HgS (P3221), Li on Hg's site | ML-DD-RSH-CAM (remark: further charges may be stable) | acceptor ionization energy (0/−) 0.7 eV
bilayer ZrCl2 | ML-r²SCAN+rVV10 (remark: this method failed a lab check) | interlayer separation energy 0.25 J m-2
molybdenum(111) on a VFeSb(110) substrate | ML-r²SCAN+rVV10 with HSE06 band edges (remark: this method failed a lab check) | Φ_Bn 0.7 eV
monoclinic MgAl₄ (Cm, #8), neutral missing magnesium atom, Mg-rich regime | ML-r2SCAN | E_form 0.5 eV
Ni(ClO3)2·2H2O (P21/c), (001) surface, from the bulk band edges | ML-r²SCAN+rVV10 | ionization potential (IP) 7.7 eV
V12ReOs3 (Pm-3m) | ML-r2SCAN | elastic shear modulus 104 GPa
tetragonal Sr₂MnZrO₆ (I4/m, #87) | ML-r²SCAN+U | heat of formation -3.1 eV/atom
sodium(110)/scandium disilicate (110) (thortveitite type) stack | ML-r²SCAN+rVV10 (remark: this method failed a lab check) | work of separation (WoS) 0.5 J m-2
MnAg2Au (I4/mmm), (001) surface | ML-PBEsol | vacuum work function 4.4 eV
amorphous Y40Al34Se26 oxide | ML-HSE06 (remark: a learned potential made the glass) | predicted bandgap with tail states 4.8 eV
Os(0001) on WO3(010) (monoclinic tungsten trioxide structure) | ML-r²SCAN+rVV10 (remark: this method failed a lab check) | work of separation (WoS) 0.9 J m-2
Ba3Bi3Sb2OsO18 (Fmm2) | ML-r2SCAN | bulk modulus 95 GPa
monoclinic Ca₄Nb₂O₉ (P2₁/c, #14), nitrogen at the oxygen position, at the chemical potential limit most favorable to the defect | ML-r²SCAN with HSE06 band edges (remark: further charges may be stable) | formation energy ΔE_f with the Fermi level at the center of the bandgap 1.8 eV
amorphous As₂₉Ga₇₁ | an ML model of a learned potential | ρ_mass 4.8 g/cm3
monoclinic BiAu₃S₆ (C2/m, #12), (11-1) surface plane | ML-r²SCAN+rVV10 | ionization potential (IP) 5.9 eV
rhombohedral Y₅Sc₃As₈ (R-3m, #166) | ML-r2SCAN | elastic shear modulus 58 GPa